Properties predicted by machine learning for possibly hypothetical materials (not calculations)

With ML-r2SCAN+rVV10, we obtain for Bi8RhAs7S24 [P1] a CBM effective mass of 0.7 mₑ.

With ML-r2SCAN, we obtain for Ca₄SSe₂Te [R3m] (remark: without LO-TO splitting) a highest-frequency Γ mode without LO–TO splitting of 262 cm⁻¹.

Calculations on the TbHg(110)/MoSe₂(0001) interface with ML-r2SCAN+rVV10 (remark: this method failed a lab check) yield an ideal work of separation of 0.9 J/m2.

Calculations on the PbTiO₃/K₀.₅Na₀.₅Ta₀.₂₅Nb₀.₇₅O₃ heterojunction grown on KTa₀.₅Sb₀.₅O₃(001) with an ML model of a dielectric-dependent hybrid + SOC (remark: this method failed a lab check) yield a valence band step from K₀.₅Na₀.₅Ta₀.₂₅Nb₀.₇₅O₃ to PbTiO₃ of 1.0 eV.

With ML-r2SCAN, we obtain for the (010) surface of V4W3Ca [Pmmm] an energy of adsorption of OH (r²SCAN meta-GGA) of -2.4 eV.

Calculations on Ta₀.₆₉Pb₀.₁₆Sr₀.₁₅O₂.₀₃ glass with ML-r2SCAN with HSE06's shift (remark: a learned potential made the glass; this method failed a lab check) yield a predicted Tauc gap of 4.4 eV.

Calculations on a neutral vacancy on the Hf sublattice (VHf) in HfN₂Zr [P4/mmm] (Hf-rich) with ML-r2SCAN yield a defect formation enthalpy ΔH_f of 2.3 eV.

Calculations on 1L SnS supported on NiSi₂(110) with ML-r2SCAN+rVV10 yield a W_ad (unrelaxed) of 0.6 J/m2.

Calculations on B₂Hf₂Zn [Cmmm] with ML-r2SCAN, quasi-harmonic to first order yield a mean linear thermal expansion coefficient at 300 K from r2SCAN of 7 ×10⁻⁶ K⁻¹.

Calculations on strontium zirconium oxynitride glass (Sr₀.₇₇Zr₀.₂₃O₀.₉₇₃N₀.₁₇₂) with ML-r2SCAN with HSE06's shift (remark: a learned potential made the glass; this method failed a lab check) yield a predicted Tauc gap of 3.3 eV.

Calculations on the CdSe₀.₁₂₅S₀.₈₇₅/In₀.₃₁₂₅Al₀.₆₈₇₅As₀.₈₁₂₅Sb₀.₁₈₇₅ heterojunction grown on InAs₀.₃₇₅P₀.₆₂₅(001) with ML-HSE06 + SOC (remark: this method failed a lab check) yield a valence band step from In₀.₃₁₂₅Al₀.₆₈₇₅As₀.₈₁₂₅Sb₀.₁₈₇₅ to CdS₀.₈₇₅Se₀.₁₂₅ of -1.2 eV.

Calculations on amorphous SiO₂/HfO₂ with a mixed-oxide dipole layer (75% B, 25% Li) with ML-r2SCAN (remark: a learned potential made the glass; this method failed a lab check; the HfO2 is largely crystalline) yield a V_th shift of -0.58 V.

With an ML model of the study of a defect (r2SCAN, against HSE06's band edges), we obtain for Pd on the As site (PdAs) in As₈BaO₂₁ [P-1] (remark: further charges may be stable) an E_form (mid-gap Fermi level, growth conditions favoring the defect) of 3.0 eV.

Calculations on a Ru₂B₃ contact on CdSe(0001) with ML-r2SCAN with HSE06 band edges (remark: this method failed a lab check) yield a Schottky barrier height for electrons of -0.3 eV.

Calculations on a single S ↔ Se site swap in Be₂SSe [I-42d] (charge: 0) with ML-r2SCAN yield an antisite pair formation energy (nearby sites) of 0.0 eV.

With ML-r2SCAN, we obtain for Al₃Tb₂ (310) [P4/m] an electron work function of 3.6 eV.

Calculations on La(111) on top of BiOCl(001) with ML-r2SCAN+rVV10 (remark: this method failed a lab check) yield an ideal work of separation of 1.3 J/m2.

Calculations on AgF₄LiO₄V₂ [P6₃mc] with ML-r2SCAN yield a r2SCAN-BTE orientationally averaged lattice thermal conductivity at 300 K in the isotopically pure limit of 1.5 W/m·K.

Calculations on Ca₃GaNi₈ (01-12) [R3m] with ML-r2SCAN yield an electron work function of 3.3 eV.

With ML-r2SCAN, we obtain for Bi₄CuRh₁₅ [P4/mmm] a shear modulus of 75 GPa.

With an ML model of a dielectric-dependent hybrid + SOC, we obtain for the β-AlGa₀.₇₅In₀.₂₅O₃/β-AlGaO₃ heterojunction grown on β-Al₁.₂₅Ga₀.₇₅O₃(−201) (remark: this method failed a lab check) a conduction band step from β-AlIn₀.₂₅Ga₀.₇₅O₃ to β-AlGaO₃ of 0.3 eV.

Calculations on the Al₀.₇₅In₀.₂₅N/Al₀.₆₈₇₅In₀.₃₁₂₅N heterojunction grown on Al₀.₁₈₇₅Ga₀.₈₁₂₅N(10−10) with ML-HSE06 + SOC (remark: this method failed a lab check) yield a valence band step from In₀.₃₁₂₅Al₀.₆₈₇₅N to In₀.₂₅Al₀.₇₅N of -0.2 eV.

Calculations on Al₂BiTe₄ [I4/m] with ML-r2SCAN yield an electronic part of the relative permittivity at the r²SCAN level of 9.

With ML-r2SCAN+rVV10 with HSE06 band edges, we obtain for Mn on the Mo site (MnMo) in MoSe₁₆W₇ [P-6m2] (remark: further charges may be stable) a (1+/0) level relative to the valence band maximum of 0.2 eV.